Read every value below as a machine-learned estimate of what the stated method would give, not as a calculation or measurement. Some random noise has been added.

Turning to the Mg_Si substitutional defect sitting between the Mo (bcc) film and the Si(110) surface (remark: an idealized interface), the ML-predicted r2SCAN segregation energy (negative when the best interface site is more stable than a site inside the semiconductor) amounts to -2.8 eV.
We consider substitutional S at the interface that Ge(001) forms with NiSi2 (remark: an idealized interface), for which the ML-predicted r2SCAN dopant segregation energy (positive if the dopant prefers the semiconductor interior to every interface site) is about -1.7 eV.
Using ML-predicted r2SCAN, we find that the dopant segregation energy (positive if the dopant prefers the semiconductor interior to every interface site) for an extra Ti atom between lattice sites at the boundary between Ge(111) and a film of Pt2Ge (remark: an idealized interface) is -3.6 eV.
Based on ML-predicted r2SCAN, the segregation energy (energy change on moving the dopant from inside the semiconductor to its most stable interface site) for the V3Sn/Si(110) heterointerface hosting a single vanadium interstitial (remark: an idealized interface) is estimated at -2.7 eV.
The ML-predicted r2SCAN value of the best-site segregation energy (interface minus semiconductor interior) for Cr at an interstitial site placed at the TiPt3 (relaxed from COD 1539263)-on-Si(001) interface (remark: an idealized interface) is about -1.2 eV.
With ML-predicted r2SCAN, the bulk-to-interface transfer energy (dopant energy at the best interface site minus that in the semiconductor) for Au at an interstitial site sitting between the Er3Si5 film and the Si(110) surface (remark: an idealized interface) is about -3.5 eV.
In ML-predicted r2SCAN, the segregation energy (dopant energy at the best interface site minus that inside the semiconductor) associated with a single S atom replacing Si placed at the ScSi-on-Si(111) interface (remark: an idealized interface) is -3.0 eV.
Evaluating the segregation energy (negative when the best interface site is more stable than a site inside the semiconductor) for a single Zr interstitial placed at the IrGe-on-Si(111) interface (remark: an idealized interface) with ML-predicted r2SCAN gives -3.8 eV.
What does ML-predicted r2SCAN give for the solute segregation energy (energy with the dopant at its preferred interface site less that with it in the semiconductor) of substitutional Ga at the buried interface of ZrVSi-covered Si(001) (remark: an idealized interface)? -1.3 eV.
What does ML-predicted r2SCAN give for the interface segregation energy of one Sc atom in an interstitial position at the SiGe(001) face beneath a layer of ZrSi2 (C49) (remark: an idealized interface)? -2.16 eV.
Using ML-predicted r2SCAN, we find that the interface segregation energy for an interface between VPt and SiGe(110) containing the Mo interstitial (remark: an idealized interface) is -2.3 eV.
Checked the ML-predicted r2SCAN segregation energy per dopant atom for In substituting for Si at the junction of WSi2 and SiGe(110) (remark: an idealized interface) and got -0.9 eV.
For reference, the ML-predicted r2SCAN segregation energy for Sc at an interstitial site sitting between the ZrGe2 (C49) film and the Si(001) surface (remark: an idealized interface) is about -2.2 eV.
Turning to an interstitial Na atom at the V3Pd/Si(111) interface (remark: an idealized interface), the ML-predicted r2SCAN interfacial dopant segregation energy amounts to -1.4 eV.
The short answer is that the ML-predicted r2SCAN segregation energy (energy change on moving the dopant from inside the semiconductor to its most stable interface site) for the F_i defect at the Hf5Ge3/Si(111) interface (remark: an idealized interface) is about -2.1 eV.
If ML-predicted r2SCAN is used for the Pt2Si/Si(111) interface with substitutional Sn on the Si site (remark: an idealized interface), the resulting best-site segregation energy (interface minus semiconductor interior) is -0.55 eV.
ML-predicted r2SCAN predicts the solute segregation energy (energy with the dopant at its preferred interface site less that with it in the semiconductor) for an extra Pt atom between lattice sites at the interface of Ge(001) with an overlayer of LaRh3 (remark: an idealized interface) to be -3.1 eV.
